Machine-learning estimates, not calculations

compound	system	functional	remark	transition level above valence band (+2/+1) [eV]
β-Ga2O3	Zn_Ga-O_i pair	surrogate HSE06	shallow levels aren't counted	0.46